Calculated results with some random noise added

approximate HSE06 hybrid DFT predicts that a Li–vacancy defect pair (Li_i–Va_Si) in diamond cubic elemental silicon (remark: the atom fills the vacancy) has a (−1/−2) thermodynamic transition level above the valence band edge of 1.14 eV.
approximate HSE06 hybrid DFT gives interstitial N next to interstitial O in 4H-SiC (P63mc) (remark: N_i–O_i can rearrange into a lower defect; at or just beyond a band edge in HSE06) a (−1/−3) thermodynamic transition level above the valence band edge of 3.44 eV.
approximate HSE06 hybrid DFT predicts that a F–Cl defect pair (FO–ClO) in corundum (aluminium oxide) has a (+2/0) thermodynamic transition level above the valence band edge of 7.08 eV.
approximate HSE06 hybrid DFT predicts that a F–As defect pair (F_i–As_N) in wurtzite gallium(III) nitride (P6_3mc) (remark: the host may rearrange around As_N–F_i(+1); As_N–F_i can rearrange into a lower defect; the host may rearrange around As_N–F_i(+3)) has a (+3/+1) thermodynamic transition level above the valence band edge of 0.53 eV.
approximate HSE06 hybrid DFT predicts that a Ti–N defect pair (TiMg–NO) in periclase (magnesia) has a (+1/0) thermodynamic transition level above the valence band edge of 4.01 eV.
approximate HSE06 hybrid DFT predicts that a N–La defect pair (NO–LaHf) in monoclinic hafnium dioxide (remark: La_Hf–N_O(0) has rearranged away from the named sites; the host may rearrange around La_Hf–N_O(0)) has a (0/−2) thermodynamic transition level above the valence band edge of 3.26 eV.
approximate HSE06 hybrid DFT predicts that an O–Cl defect pair (OS–ClS) in 2H-tungsten disulphide (P6_3/mmc) (remark: at or just beyond a band edge in HSE06) has a (0/−1) thermodynamic transition level above the valence band edge of 2.03 eV.
approximate HSE06 hybrid DFT gives P on Si's site next to a vacancy of Zr in ZrSiO4 (I41/amd) (remark: the host may rearrange around P_Si–v_Zr(+1); P_Si–v_Zr can rearrange into a lower defect) a (+1/−1) thermodynamic transition level above the valence band edge of 1.27 eV.
approximate HSE06 hybrid DFT predicts that interstitial F next to interstitial F in bixbyite In2O3 (Ia-3) (remark: F_i–F_i(0) can rearrange into a lower defect; F_i–F_i can rearrange into a lower defect) has a (0/−1) thermodynamic transition level above the valence band edge of 1.17 eV.
approximate HSE06 hybrid DFT predicts that W substituting for Hf (WHf) in ordered Hf0.5Zr0.5O2 (Pc) (chemically ordered alloy) (remark: some electrons of W_Hf(-3) may be the host's own) has a (−1/−3) thermodynamic transition level above the valence band edge of 5.19 eV.
approximate HSE06 hybrid DFT predicts that a vacancy–Nb defect pair (VSr–NbTi) in tetragonal strontium titanium oxide (I4/mcm) (remark: sensitive to the host's soft mode; the perfect host can distort, which the reference lacks; the host may rearrange around Nb_Ti–v_Sr(+2); a lower state of Nb_Ti–v_Sr(+2) may be missing) has a (+2/−1) thermodynamic transition level above the valence band edge of 0.43 eV.
approximate HSE06 hybrid DFT gives a H–H defect pair (H_i–H_i) in fluorite calcium difluoride a (+2/0) thermodynamic transition level above the valence band edge of 3.54 eV.